Estimated by a model fitted to DFT

estimated r2SCAN+rVV10 gives the I-43d Cu15Si4 (110)/P4/mmm MnAl (201) interface a work per unit area to separate the interface into two free surfaces of 3.34 J m-2.